{"compound": "ZnCdSiO₄", "space_group": "P-42₁m, #113", "method": "ML-r2SCAN meta-GGA", "stabilisation energy of the electron polaron [meV]": 98}